compound & symmetry & method & predicted SOC-corrected band gap [eV] \\
\hline
Al3In9GaP13 & I-4m2 & ML-GW (G₀W₀@r²SCAN) & 2.0 \\
Si2RhAg & R-3m & ML-r2SCAN meta-GGA & 0.0 \\
Sr3Al2CrAg2O10 & Pca2_1 & ML-HSEsol & 2.4 \\
Tl3Lu2AlCl18 & P2_12_12 & ML-r2SCAN meta-GGA & 1.7 \\
CsNaLiYAs2 & Pm-3m & ML-HSE06 hybrid DFT & 1.4 \\
MnGe3Zn2 & Cmmm & ML-r2SCAN meta-GGA & 0.0 \\
Pd2HfAl & Fmm2 & ML-r2SCAN meta-GGA & 0.0 \\
Ag2Nb4O11 & R-3c & ML-HSE06 hybrid DFT & 3.5 \\
TiPdZn2 & P2_1/m & ML-r2SCAN meta-GGA & 0.0 \\
K2Na9ZrSb5 & Cmmm & ML-HSE06 hybrid DFT & 1.3 \\
RbZnCdHg2As3 & Pmmm & ML-r²SCAN+rVV10 & 0.1 \\
W2Pd3Pt & Pmm2 & ML-r2SCAN meta-GGA & 0.0 \\
TaRhAu2 & P4/mmm & ML-r2SCAN meta-GGA & 0.0 \\
Pd3CuSb8 & C2/m & ML-r2SCAN meta-GGA & 0.0 \\
LiCuTeS2O & P-3 & ML-r²SCAN+rVV10 & 0.6 \\
Al3Cd2SeBrCl8 & P3m1 & ML-HSE06 hybrid DFT & 3.4 \\